compound & functional & Schottky barrier Φ$_n$ [eV] \\
\hline
film of Bi(0001) on rock salt-structured KCl(110) & ML-r2SCAN+rVV10 with HSE06 band edges & 3.19 \\
film of Os(0001) on monazite-structured LaPO$_4$(010) & ML-r2SCAN+rVV10 with HSE06 band edges & 3.80 \\
film of W(110) on β-NaFeO2-structured MgSiN$_2$(010) & ML-r2SCAN+rVV10 with HSE06 band edges & 2.59 \\
film of Tl(0001) on rock salt-structured NaCl(110) & ML-r2SCAN+rVV10 with HSE06 band edges & 2.44 \\
film of Ir(111) on scheelite-structured SrMoO$_4$(001) & ML-r2SCAN+rVV10 with HSE06 band edges & 1.37 \\
film of La(001) on rock salt-structured CaO(110) & ML-r2SCAN+rVV10 with HSE06 band edges & 1.08 \\
film of W(110) on rock salt-structured KCl(001) & ML-r2SCAN+rVV10 with HSE06 band edges & 2.47 \\
film of Zn(0001) on rock salt-structured LiCl(001) & ML-r2SCAN+rVV10 with HSE06 band edges & 3.94 \\